Predictions of a model fitted to DFT for known or invented materials (not first-principles results):

Ba2Ca6BeN5 (space group Fmmm), neutral N vacancy, N-rich by ML-DFT-r2SCAN → formation energy 2.5 eV
Mg₂Ta₂V₂O₉ (space group P3̄c1, trigonal) by ML-DFT-r2SCAN → predicted bandgap 1.3 eV
apatite-type barium bromide phosphate by ML-r2SCAN and HSE06 → ε(0) 10
Ta₃Nb₆As₂C₄ (space group P3̄m1, trigonal) by ML-DFT-PBEsol → intrinsic resistivity at 300 K 26 μΩ cm
BaHfTe₃(210) slab (space group Pnma, orthorhombic) by ML-r2SCAN+rVV10 → ionisation energy 4.8 eV
AlAs/In₀.₇₅Al₀.₂₅As₀.₀₆₂₅P₀.₉₃₇₅ interface on In₀.₂₅Ga₀.₇₅As(001) by ML-HSE06 with spin–orbit coupling (remark: this method failed a lab check) → conduction band offset Ec(In₀.₇₅Al₀.₂₅As₀.₀₆₂₅P₀.₉₃₇₅) − Ec(AlAs) 0.0 eV
Ba₂Sr₂Ta₂O₉ (space group P2₁/m, monoclinic) by ML-DFT-r2SCAN → high-frequency dielectric constant ε∞ (r2SCAN) 3.9
SiO₂ (100) [P4₁2₁2] with a normal spinel MgIn₂S₄ (100) overlayer by ML-r2SCAN+rVV10 with HSE06 band edges → valence band offset Ev(MgIn₂S₄) − Ev(SiO₂) 2.2 eV
ZrGa₂ contact on CdSe (0001̄) by ML-r2SCAN with HSE06 band edges (remark: this method failed a lab check) → Ec − EF at the interface 0.1 eV
YNb₃O₆ (space group P6̄2m, hexagonal), Y interstitial by ML-r2SCAN with HSE06 band edges (remark: further charges may be stable) → ε(1+/0) − Ev 1.4 eV
tetragonal CuGaS₂ (110) with a tetragonal Cu₂CdSnS₄ (001) overlayer by ML-r2SCAN+rVV10 with HSE06 band edges → valence band offset Ev(Cu₂CdSnS₄) − Ev(CuGaS₂) 0.3 eV
a-La₀.₆In₀.₄O₀.₉₁N₀.₃₉/1L MoTe₂ heterojunction by ML-r2SCAN with hybrid band edges (remark: a learned potential made the glass; this method failed a lab check) → electron injection barrier 1.4 eV
PtRh2Te2 (space group Ibam), (211) surface by ML-DFT-r2SCAN → surface formation energy 0.8 J/m2
Sn₂P₆C₄O₂₇ (space group Pmma, orthorhombic) by ML-DFT-r2SCAN → ε(0) 5.3
BaAuGaO₄ (space group Pnna, orthorhombic) by ML-DFT-r2SCAN → compression modulus 68 GPa
Cs₂Cu₂SnS₄(010) slab (space group Cc, monoclinic), from the bulk band edges by ML-r2SCAN+rVV10 → ionisation energy 4.2 eV
ScV₅Si₄(201) slab (space group P4/m, tetragonal) by ML-DFT-r2SCAN → work function Φ 4.3 eV
MgHgCd₂S₄(102) slab (space group I4̄2m, tetragonal), from the bulk band edges by ML-DFT-HSE06 → ionisation energy 6.8 eV
Ba₂CaAlSn₂(010) slab (space group Ibam, orthorhombic) by an ML model of the study of adsorption in HSE06 (starting from r2SCAN's structures) → E_ads of HCOO (HSE06) -2.8 eV
CsTbSiS₄ (space group P2₁2₁2₁, orthorhombic) by ML-r2SCAN+rVV10 → compression modulus 28 GPa
Na₇AgMo₈As₈S₈ (space group P1̄, triclinic), at 300 K by ML-DFT-r2SCAN → isotopically pure lattice thermal conductivity 4 W m⁻¹ K⁻¹
Zn₅IrP (space group P4/mmm, tetragonal), pair of Ir_Zn and Zn_Ir antisite defects, charge: 0 by ML-DFT-r2SCAN → site-exchange energy for two neighboring atoms 1.1 eV
amorphous Ta₀.₅₂B₀.₄₈O₂.₀₂ by ML-r2SCAN with HSE06's shift (remark: a learned potential made the glass; this method failed a lab check) → predicted Tauc optical gap 4.9 eV
Li₃Pr₃W₂O₁₂ (space group Ia3̄d, cubic) by ML-DFT-r2SCAN (remark: 4f levels left out) → predicted bandgap 3.7 eV
Rb₃Ce(BO₃)₂ (space group P3̄m1, trigonal) by ML-r2SCAN+U → heat of formation -2.7 eV/atom
Hf₂ZrSc₁₂Co₃Ni (space group P4/mmm, tetragonal) by ML-DFT-r2SCAN → Drude plasma energy ħΩ_p 2.1 eV
Na₄AlBr₅ (space group C2/m, monoclinic) by ML-r2SCAN+rVV10 → heat of formation -1.5 eV/atom
LaPd₅ contact on Ga₂AsSb (110) by ML-r2SCAN with HSE06 band edges (remark: this method failed a lab check) → Ec − EF at the interface 0.2 eV
CeV₄O₁₂ (space group P4/nbm, tetragonal), neutral vacancy on the O sublattice, O-rich by ML-DFT-r2SCAN → formation energy 2.0 eV
SrCaU2O8 (space group P2/m) by ML-DFT-r2SCAN → ε(0) 19
Cs₃IO₅ (space group Cmcm, orthorhombic), substitutional N on the O site by ML-r2SCAN with HSE06 band edges (remark: further charges may be stable) → ε(0/1-) − Ev 2.8 eV
La₄InGa₂ (space group R3̄m, rhombohedral) by ML-DFT-r2SCAN → Drude plasma energy ħΩ_p 2.4 eV